Estimates, from a fitted model

Each compound, then its ML-estimated volume per atom [Å³]
Tb2Ag3HgMoSe7 24
BiPrSr2O6 15.4
NbCa3NaO6 (R-3c, rhombohedral) 13.1
Al0.78La0.22N 12.0
Ni3Sr2I5Cl5 29
GaDy2Ge2 21
RuTiFeO6 10.6
Na2Cd(SeO3)2 14.3
NdCo3.6W0.4B 12.9
CoNiCa2N2 15.2
Ti10Ge7 16.1
TeC4O4 15.3
WSc2Sr3O9 13.0
CuFeS2O8 11.8
SmP3H5BrO10 12.6
Sr2Ni0.4Zn0.6O3F 13.9
Ni21Er2B6 10.5
InCe4Te8 33
Tl4GeTe4 33
LaFe5 15.6
CuTa2Rb3Se12 29
PtNiGd4 25
Li22Cr6PbO22 10.0
AgFeDyS3 21
NaZn4As2.94Pt0.06 20
Rb0.4K1.6CrTeO6 14.7
TiY 25
Sr2CaC2S6F2 (Cmcm, orthorhombic) 21
RbPF6 (rubidium hexafluorophosphate) (Cmme, orthorhombic) 15.1
Cu7Ga6Ca 14.6
NaInCl4 (sodium tetrachloroindate) 27
Co16Si7Sc6 12.9